SrMgSi (space group Pnma), (001) surface, from the bulk band edges / ML-HSE06 hybrid DFT / ionization energy: 2.17 eV
PtMo2O6 (space group C2/m), (001) surface, from the bulk band edges / ML-HSE06 hybrid DFT / ionization energy: 6.49 eV
Gd2WO6 (space group P212121), (010) face, from the bulk band edges / ML-r2SCAN meta-GGA / ionization energy: 7.22 eV
La4CrOS6 (space group Pmn21), (010) face, from the bulk band edges / ML-HSE06 hybrid DFT / ionization energy: 5.13 eV
PdSeO4·5H2O (space group P-1), (011) surface, from the bulk band edges / ML-HSE06 hybrid DFT / ionization energy: 7.21 eV
H28C17SN4O8 (space group P-4), (110) face, from the bulk band edges / ML-HSE06 hybrid DFT / ionization energy: 6.67 eV
Sr2Sn2BrF9 (space group P1), (121) face, from the bulk band edges / ML-r2SCAN meta-GGA / ionization energy: 6.71 eV
SnMoO4 (space group Pnma), (203) face, from the bulk band edges / ML-r²SCAN+rVV10 / ionization energy: 6.76 eV
In2MoO6 (space group P42/mnm), (110) face, from the bulk band edges / ML-HSE06 hybrid DFT / ionization energy: 8.28 eV
CeV2O7 (space group Pa-3), (201) face, from the bulk band edges / ML-HSE06 hybrid DFT / ionization energy: 9.64 eV
RbBi(SCN)4 (space group P21212), (001) face, from the bulk band edges / ML-HSE06 hybrid DFT / ionization energy: 6.70 eV
Sr3Al2O6 (space group I4/mmm), (001) face, from the bulk band edges / ML-HSE06 hybrid DFT / ionization energy: 4.48 eV
Mg2NbIr (space group F-43m), (210) face, from the bulk band edges / ML-r2SCAN meta-GGA / ionization energy: 3.72 eV
C8H12O8Si (space group P-421c), (100) surface, from the bulk band edges / ML-r2SCAN meta-GGA / ionization energy: 6.63 eV
Mo2Ge3S7 (space group P21/m), (100) surface, from the bulk band edges / ML-r2SCAN meta-GGA / ionization energy: 5.08 eV
Li4Sn3S8 (space group R-3m), (01-15) face, from the bulk band edges / ML-HSE06 hybrid DFT / ionization energy: 6.59 eV
P3NO4F4 (space group Pm), (10-1) surface, from the bulk band edges / ML-r2SCAN meta-GGA / ionization energy: 8.67 eV
Co2O3 (space group Pbcn), (100) face, from the bulk band edges / ML-HSE06 hybrid DFT / ionization energy: 6.67 eV
zinc-blende LiBr, (211) face, from the bulk band edges / ML-r2SCAN meta-GGA / ionization energy: 7.69 eV
CaMoO4 (space group P321), (10-14) face, from the bulk band edges / ML-r²SCAN+rVV10 / ionization energy: 8.03 eV
ordered Cd0.5Zn0.5S (space group I-42d), (001) face, from the bulk band edges / ML-r²SCAN+rVV10 / ionization energy: 5.98 eV
Ge3Mo3Pd2S8 (space group P-1), (001) face, from the bulk band edges / ML-HSE06 hybrid DFT / ionization energy: 5.50 eV
SrP2O6 (space group P212121), (001) face, from the bulk band edges / ML-r2SCAN meta-GGA / ionization energy: 8.42 eV
K2NaBiO3 (space group P21/c), (001) surface, from the bulk band edges / ML-HSE06 hybrid DFT / ionization energy: 4.32 eV
YMgO(BO3) (space group Pnma), (010) face, from the bulk band edges / ML-r2SCAN meta-GGA / ionization energy: 5.86 eV
cubic double perovskite Pb2MgWO6, (210) face, from the bulk band edges / ML-r2SCAN meta-GGA / ionization energy: 6.23 eV
YCO (space group C2/m), (010) surface, from the bulk band edges / ML-HSE06 hybrid DFT / ionization energy: 5.99 eV
NiCoSnO5 (space group Cc), (13-3) face, from the bulk band edges / ML-r²SCAN+U / ionization energy: 6.71 eV
HgAsF7 (space group P21/m), (010) face, from the bulk band edges / ML-r2SCAN meta-GGA / ionization energy: 9.61 eV
ordered InTe0.5S2.5 (space group Pnma), (001) face, from the bulk band edges / ML-r2SCAN meta-GGA / ionization energy: 6.16 eV
Y3ScO6 (space group Ibca), (111) face, from the bulk band edges / ML-HSE06 hybrid DFT / ionization energy: 6.87 eV
CuMnInO4 (space group P2/m), (112) face, from the bulk band edges / ML-HSE06 hybrid DFT / ionization energy: 6.20 eV